Learned estimates of DFT results for known or invented materials (not simulated directly)

- orthorhombic LaGdCu2S2Cl4 (Cmcm, No. 63): ML-r²SCAN effective mass of holes in the c direction 2.19 mₑ
- monoclinic scandium vanadium boride (ScV4B) (Cm, No. 8): ML-r²SCAN bare intraband plasma frequency ħω_p 2.35 eV